Machine-learning estimates.

## LiCdAl3Sb4 (110) surface in P-43m, No. 215
ML-r2SCAN results
surface energy σ: 0.5 J/m^2

## Na2CdTe2 (011) surface in Ibam, No. 72
ML-r2SCAN results
surface energy σ: 0.2 J/m^2

## Mn5W4B2 (102) surface in P4/mbm, No. 127
ML-r2SCAN results
surface energy σ: 2.9 J/m^2

## Li5Sb4O12 (10-11) surface in R3m, No. 160
ML-r2SCAN results
surface energy σ: 0.8 J/m^2

## Ge(TeO3)2 (001) surface in P21/c, No. 14
ML-r²SCAN+rVV10 results
surface energy σ: 0.8 J/m^2

## In3Si2NiSb3Se15 (2-11) surface in P1, No. 1
ML-r²SCAN+rVV10 results
surface energy σ: 0.4 J/m^2

## N2B (310) surface in I4/m, No. 87
ML-r2SCAN results
surface energy σ: 0.4 J/m^2

## TePdAl2 (331) surface in Fm-3m, No. 225
ML-r2SCAN results
surface energy σ: 0.3 J/m^2

## GaGeBr (130) surface in Cmcm, No. 63
ML-r²SCAN+rVV10 results
surface energy σ: 0.5 J/m^2

## ZnAg2 (0001) surface in P6/mmm, No. 191
ML-r²SCAN+rVV10 results
surface energy σ: 1.2 J/m^2

## Al4Fe3Co3CuAu (100) surface in P21, No. 4
ML-r2SCAN results
surface energy σ: 1.8 J/m^2

## NiCu(CO3)2 (31-42) surface in R-3, No. 148
ML-r2SCAN results
surface energy σ: 0.6 J/m^2